# Learned estimates of DFT results for possibly hypothetical materials (not simulated directly)

formula & space group & system & functional & result \\
\hline
Ba2OsH6 & P1 & absolute temperature 300 K & ML-DFT (r2SCAN) & isotopically pure lattice thermal conductivity 4.5 W m⁻¹ K⁻¹ \\
Zn4SnS5 & P3m1 & temperature: 300 & ML-r2SCAN+rVV10 & mean κ_lat at 300 K with no phonon–isotope scattering (r2SCAN phonon BTE) 6.3 W m⁻¹ K⁻¹ \\
MgLu2Se4 & Fd-3m & - & ML-r2SCAN+rVV10 & mean κ_lat at 300 K with no phonon–isotope scattering (r2SCAN phonon BTE) 6.0 W m⁻¹ K⁻¹ \\
MgAlF5 & C2/c & temperature: 300 & ML-DFT (r2SCAN) & mean κ_lat at 300 K with no phonon–isotope scattering (r2SCAN phonon BTE) 6.7 W m⁻¹ K⁻¹ \\
Ag3NbSe4 & P-43m & absolute temperature 300 K & ML-DFT (r2SCAN) & isotopically pure lattice thermal conductivity 1.86 W m⁻¹ K⁻¹ \\
Th4Ga6Si8Ge3Te13 & C2/c & absolute temperature 300 K & ML-r2SCAN+rVV10 & isotopically pure lattice thermal conductivity 2.43 W m⁻¹ K⁻¹ \\
orthorhombic LaLuO3 & - & - & ML-DFT (r2SCAN) & mean κ_lat at 300 K with no phonon–isotope scattering (r2SCAN phonon BTE) 2.78 W m⁻¹ K⁻¹ \\
Sn2Se3S & Pmmm & absolute temperature 300 K & ML-r2SCAN+rVV10 & isotopically pure lattice thermal conductivity 6.8 W m⁻¹ K⁻¹ \\
Ra3Sn2O7 & I4/mmm & absolute temperature 300 K & ML-DFT (r2SCAN) & isotopically pure lattice thermal conductivity 4.9 W m⁻¹ K⁻¹ \\
Cu2MoO4 & Cmc2_1 & absolute temperature 300 K & ML-r2SCAN+U & isotopically pure lattice thermal conductivity 1.55 W m⁻¹ K⁻¹ \\
Zn2Sn2P3As & C2 & - & ML-r2SCAN+rVV10 & mean κ_lat at 300 K with no phonon–isotope scattering (r2SCAN phonon BTE) 29.5 W m⁻¹ K⁻¹ \\
Cd3GaAgHgTe3S3 & P21 & at 300 K & ML-r2SCAN+rVV10 & isotopically pure lattice thermal conductivity 0.59 W m⁻¹ K⁻¹ \\